# A fitted model's guesses

With ML-DFT (r2SCAN), we obtain for the (011) facet of monoclinic GaNbWO₆ (P2₁/c, No. 14) a surface formation energy of 0.82 J/m².

With ML-r²SCAN+rVV10, we obtain for the (010) facet of monoclinic CdSnGeP₃ (Cc, No. 9) a surface formation energy of 0.73 J/m².

With ML-DFT (r2SCAN), we obtain for the (221) surface of Hg3ZnTe4 (P-43m) a surface formation energy of 0.21 J/m².

With ML-DFT (PBEsol), we obtain for the (10-10) surface of HfTi2Ni9 (P63/mmc) a surface formation energy of 2.62 J/m².

With ML-DFT (r2SCAN), we obtain for the (0001) surface of FeSb3 (P63/mmc) a surface formation energy of 0.39 J/m².

With ML-r²SCAN+rVV10, we obtain for the (10-14) facet of rhombohedral SrHfP₂ (R-3m, No. 166) a surface formation energy of 0.79 J/m².

Calculations on the (01-18) facet of rhombohedral Sr₂HfTiN₄ (R-3m, No. 166) with ML-DFT (PBEsol) yield a surface formation energy of 0.84 J/m².

Calculations on the (211) facet of tetragonal CaY₂Ag₂ (P4/mbm, No. 127) with ML-DFT (r2SCAN) yield a surface formation energy of 0.91 J/m².

With ML-r²SCAN+rVV10, we obtain for the (021) surface of KHg3Au (Cmcm) a surface formation energy of 0.51 J/m².

With ML-DFT (r2SCAN), we obtain for the (01-11) facet of trigonal Ba₃Sc₂P₄ (P3₂21, No. 154) a surface formation energy of 0.73 J/m².

Calculations on the (11-26) surface of Sr6Mn5O15 (R32) with ML-r²SCAN+U yield a surface formation energy of 1.14 J/m².

Calculations on the (012) surface of Ac2SiO4Te (Pbcm) with ML-r²SCAN+rVV10 yield a surface formation energy of 0.95 J/m².